Surrogate-model predictions

At the estimated HSE06 level, interstitial Li next to interstitial Si in silicon shows a complex binding energy, Li_i(+1) + Si_i(-1) + e⁻ → Li_i–Si_i(-1) of 1.42 eV.
At the estimated HSE06 level, Fe_Sn–V_Sn pair carrying total charge 0 in SnO2 (P42/mnm) (rutile) shows a migration barrier of 3.46 eV.
According to estimated HSE06, magnesium on the silicon site next to a Li_i interstitial in 4H-SiC (P63mc) has a binding energy (positive if they attract) (Mg_Si(0) + Li_i(+1) → Mg_Si–Li_i(+1)) of 0.75 eV.
At the ML-estimated r2SCAN level, interstitial Sb carrying total charge +5 in HfSiO4 (I41/amd) (zircon-type) shows a migration barrier of 1.93 eV.
According to ML-predicted HSE06, a complex of P substituting for C and an extra, interstitial F atom in diamond has a binding energy, neutral complex from neutral partners of 5.78 eV.
According to ML-predicted r2SCAN, mobile interstitial Ga in the +1 charge state in BeO (wurtzite) has a migration barrier of 0.88 eV.
According to ML-predicted HSE06, Hf on Zn's site next to interstitial N in zinc-blende ZnSe (F-43m) (remark: shallow levels aren't counted) has a thermodynamic +2/+1 level above the valence band of 0.04 eV.
At the ML-predicted HSE06 level, a complex of Ba occupying one Zr site and Si substituting for Zr at nearest-neighbour separation in monoclinic ZrO2 (remark: shallow levels aren't counted) shows a +1/0 charge-state transition energy above the VBM of 0.6 eV.
At the estimated HSE06 level, Y at a Hf site beside substitutional Si on the O sublattice in monoclinic HfO2 (P21/c) (remark: shallow levels aren't counted) shows a ε(-1/-2) − E_V of 3.66 eV.
At the estimated HSE06 level, a single Ca atom replacing Ga and Br occupying one O site side by side in monoclinic Ga2O3 shows a binding energy of the +2 complex of 0.26 eV.
At the ML-estimated HSE06 level, Ti on the Zr sublattice immediately neighbouring Be substituting for Si in ZrSiO4 (I41/amd) (remark: shallow levels aren't counted) shows a +1/0 ionization level above the VBM of 0.59 eV.
At the ML-estimated HSE06 level, the Ag_Y-La_Y complex in cubic Y2O3 shows a binding energy of the neutral pair of 0.36 eV.
At the estimated HSE06 level, a complex of substitutional Ti on the Al sublattice and a Ni atom at an interstitial site in alpha-Al2O3 (R-3c) (remark: shallow levels aren't counted) shows a transition level above valence band (-1/-2) of 8.02 eV.
According to ML-predicted HSE06, Mn in interstitial configuration [+3] in GeO2 (rutile) has a migration barrier of 0.91 eV.
At the surrogate HSE06 level, substitutional In on the B site directly beside the As monovacancy in zinc-blende BAs shows a complex binding energy with E_F at the conduction band's bottom of 2.24 eV.
According to estimated HSE06, Si on In's site next to a vacancy of In in InGaZnO4 (P2/m) (an ordered alloy) has a binding energy (Fermi level at mid-gap) of 1.53 eV.
According to ML-predicted HSE06, the first-neighbour pair formed by the Li_Al substitutional defect and a single C interstitial in wurtzite AlN has a binding energy with pair and constituents neutral of 4.95 eV.
At the ML-HSE06 level, Al on Ti's site next to Sc on Ti's site in anatase (TiO2) (remark: shallow levels aren't counted) shows a transition level for +1/0 relative to the VBM of 0.67 eV.
At the estimated r2SCAN level, Cr interstitial carrying total charge +2 in zinc-blende InP shows a migration barrier of 0.98 eV.
At the estimated HSE06 level, the Cu_In-Cl_i complex in In0.5Ga0.5As, with In and Ga in alternate (001) planes (the real alloy is mostly random) shows a binding energy (positive if they attract) (Fermi level at the valence band's top) of 0.87 eV.
According to estimated HSE06, Si_As with a neighbouring V_As carrying total charge 0 in zinc-blende AlAs has a migration barrier of 2.61 eV.
According to surrogate HSE06, Zn on Mo's site next to interstitial S in bulk 2H-MoS2 has a binding energy (positive if they attract) (between neutral defects) of 2.2 eV.
According to ML-HSE06, Mg replacing a Ga atom paired with substitutional Zr on the Ga sublattice in zinc-blende GaAs has a binding energy (attraction positive) for Mg_Ga(-1) + Zr_Ga(+1) → Mg_Ga–Zr_Ga(0) of 0.3 eV.
According to ML-HSE06, Si on B's site next to interstitial Ni in h-BN (P63/mmc) has a binding energy (positive if they attract) (Si_B(-1) + Ni_i(0) → Si_B–Ni_i(-1)) of 1.44 eV.
At the surrogate HSE06 level, the Ga vacancy immediately neighbouring the Ga monovacancy in wurtzite GaN (remark: shallow levels aren't counted) shows a +2/+1 transition level relative to the CBM (downward) of 2.85 eV.
At the surrogate r2SCAN level, the +2 state of Ta interstitial in In2O3 (bixbyite) shows a rate-limiting migration barrier of 1.72 eV.
At the surrogate HSE06 level, Bi on Ge's site next to a vacancy of Ge in alpha-Ge shows an energy lowering upon pairing, Bi_Ge(+1) + v_Ge(-1) → Bi_Ge–v_Ge(0) of 1.33 eV.
At the ML-predicted HSE06 level, the Si_Hf-Cu_i pair in HfZrO4 (Pc) (an ordered alloy) shows a complex binding energy, Si_Hf(+1) + Cu_i(+2) → Si_Hf–Cu_i(+3) of 0.81 eV.
At the ML-r2SCAN level, Fe migration by the interstitial mechanism in Si2N2O (Cmc21) (orthorhombic, charge +3) shows a hopping barrier for long-range diffusion of 0.74 eV.
At the estimated HSE06 level, a nearest-neighbor pair of Re at a W site and Ag on the W site in 2H-WSe2 (P63/mmc) shows a binding energy associated with Ag_W(-2) + Re_W(0) → Ag_W–Re_W(-2) of 1.05 eV.
At the ML-estimated r2SCAN level, S interstitial, q = -2 in YOF (R-3m) (rhombohedral) shows a kinetic barrier to long-range diffusion of 1.57 eV.
At the surrogate HSE06 level, vacancy-assisted Cu on Mg sites (with V_Mg) in charge state -3 in MgO (rock-salt) shows a migration energy of 1.77 eV.